{"formula": "copper manganese selenide Cu2MnSe4", "sg": "Imma", "xc": "ML-r2SCAN", "ρ × λ (best axis) [×10⁻¹⁶ Ω m²]": 19.7}
{"formula": "Ir-Pt compound IrPt4", "sg": "Cm", "xc": "ML-r2SCAN", "ρ × λ (best axis) [×10⁻¹⁶ Ω m²]": 5.53}
{"formula": "La-Pt-Ga-Bi compound La2Pt4Ga3Bi", "sg": "P-4m2", "xc": "ML-r2SCAN", "ρ × λ (best axis) [×10⁻¹⁶ Ω m²]": 11.4}
{"formula": "AuSb2P", "sg": "Pmm2", "xc": "ML-r2SCAN", "ρ × λ (best axis) [×10⁻¹⁶ Ω m²]": 10.7}
{"formula": "Ti4Nb3CrSiP4C3", "sg": "P3m1", "xc": "ML-r2SCAN", "ρ × λ (best axis) [×10⁻¹⁶ Ω m²]": 23.3}
{"formula": "silver tantalum iridium boride Ag2TaIr5B2", "sg": "P4/mbm", "xc": "ML-r2SCAN", "ρ × λ (best axis) [×10⁻¹⁶ Ω m²]": 9.6}
{"formula": "Hf-V-Rh compound Hf6VRh5", "sg": "Pmmn", "xc": "ML-r2SCAN", "ρ × λ (best axis) [×10⁻¹⁶ Ω m²]": 13.6}
{"formula": "Sc-Ni-Sn-Ga compound Sc3Ni4Sn2Ga2", "sg": "Immm", "xc": "ML-r2SCAN", "ρ × λ (best axis) [×10⁻¹⁶ Ω m²]": 12.7}
{"formula": "Rh-Zr compound Rh5Zr2", "sg": "Cmcm", "xc": "ML-r2SCAN", "ρ × λ (best axis) [×10⁻¹⁶ Ω m²]": 10.2}
{"formula": "LaAu8Al4", "sg": "I4/mmm", "xc": "ML-r2SCAN", "ρ × λ (best axis) [×10⁻¹⁶ Ω m²]": 13.5}
{"formula": "Ba-Y-Lu-Mg compound Ba3Y2LuMg7", "sg": "P21/m", "xc": "ML-r2SCAN", "ρ × λ (best axis) [×10⁻¹⁶ Ω m²]": 22.4}
{"formula": "Zr4CoRu3", "sg": "P4/mmm", "xc": "ML-r2SCAN", "ρ × λ (best axis) [×10⁻¹⁶ Ω m²]": 16.2}
{"formula": "Sc-Zr-Rh compound ScZrRh6", "sg": "P4/mmm", "xc": "ML-r2SCAN", "ρ × λ (best axis) [×10⁻¹⁶ Ω m²]": 7.8}
{"formula": "Sc-Hg-Tl compound Sc5HgTl3", "sg": "P63/mcm", "xc": "ML-r2SCAN", "ρ × λ (best axis) [×10⁻¹⁶ Ω m²]": 20.9}
{"formula": "Ti6CP2", "sg": "P-62m", "xc": "ML-r2SCAN", "ρ × λ (best axis) [×10⁻¹⁶ Ω m²]": 17.2}
{"formula": "Ta5SiB2", "sg": "I4/mcm", "xc": "ML-r2SCAN", "ρ × λ (best axis) [×10⁻¹⁶ Ω m²]": 18.5}
{"formula": "calcium manganese aluminum phosphide Ca15MnAl11P6", "sg": "Cmme", "xc": "ML-r2SCAN", "ρ × λ (best axis) [×10⁻¹⁶ Ω m²]": 47.2}
{"formula": "V-Cu-Co compound VCu8Co2", "sg": "C2/m", "xc": "ML-r2SCAN", "ρ × λ (best axis) [×10⁻¹⁶ Ω m²]": 14.3}
{"formula": "Ca-Al-Ga-Pd compound Ca6AlGa5Pd7", "sg": "P4/mmm", "xc": "ML-r2SCAN", "ρ × λ (best axis) [×10⁻¹⁶ Ω m²]": 14.0}
{"formula": "Hf2TaNi27Sb6", "sg": "P4/mmm", "xc": "ML-r2SCAN", "ρ × λ (best axis) [×10⁻¹⁶ Ω m²]": 16.6}
{"formula": "molybdenum boride Mo2B3", "sg": "Cmcm", "xc": "ML-r2SCAN", "ρ × λ (best axis) [×10⁻¹⁶ Ω m²]": 7.4}
{"formula": "Mg-Rh-Ni compound Mg2RhNi5", "sg": "Pbam", "xc": "ML-r2SCAN", "ρ × λ (best axis) [×10⁻¹⁶ Ω m²]": 9.9}
{"formula": "ScLaRuCu", "sg": "P4mm", "xc": "ML-r2SCAN", "ρ × λ (best axis) [×10⁻¹⁶ Ω m²]": 11.2}
{"formula": "Sc-Ni compound Sc2Ni", "sg": "Pnma", "xc": "ML-r2SCAN", "ρ × λ (best axis) [×10⁻¹⁶ Ω m²]": 13.3}
{"formula": "Sn2Pt5", "sg": "C2/c", "xc": "ML-r2SCAN", "ρ × λ (best axis) [×10⁻¹⁶ Ω m²]": 14.3}
{"formula": "Sc-Ni-Pt compound Sc3Ni3Pt2", "sg": "P-62m", "xc": "ML-r2SCAN", "ρ × λ (best axis) [×10⁻¹⁶ Ω m²]": 11.6}
{"formula": "In-Ca-Sn compound In12CaSn3", "sg": "P4/mmm", "xc": "ML-r2SCAN", "ρ × λ (best axis) [×10⁻¹⁶ Ω m²]": 11.3}
{"formula": "Pd-V-Sn compound Pd6VSn", "sg": "Cmmm", "xc": "ML-r2SCAN", "ρ × λ (best axis) [×10⁻¹⁶ Ω m²]": 16.1}
{"formula": "Ba-Pd-Ag-Sn compound Ba2PdAg4Sn3", "sg": "P-4m2", "xc": "ML-r2SCAN", "ρ × λ (best axis) [×10⁻¹⁶ Ω m²]": 15.4}
{"formula": "barium copper boride BaCu4B4", "sg": "R32", "xc": "ML-r2SCAN", "ρ × λ (best axis) [×10⁻¹⁶ Ω m²]": 28.7}
{"formula": "Mn4AuZn3", "sg": "Pmm2", "xc": "ML-r2SCAN", "ρ × λ (best axis) [×10⁻¹⁶ Ω m²]": 12.5}
{"formula": "Mg-Rh-Al compound Mg2RhAl", "sg": "Pmmm", "xc": "ML-r2SCAN", "ρ × λ (best axis) [×10⁻¹⁶ Ω m²]": 10.3}